Predictions of a model fitted to DFT for real and hypothetical materials (not first-principles results)

We ran ML-r²SCAN on Ni5NbCo2 [#115] and found that its density of states at the Fermi level with spin-orbit coupling is 0.77 per eV per atom. When La9Hf12Ta3Re2N25 [R-3m] is calculated with ML-r²SCAN, the N(EF) is 0.256 per eV per atom. We ran ML-r²SCAN with spin–orbit coupling on P2Se7 [#14] and found that its Eg (r2SCAN+SOC) is 1.48 eV. When BeNi3N [#221] is calculated with ML-r²SCAN, the ε′(633 nm) is 2.6.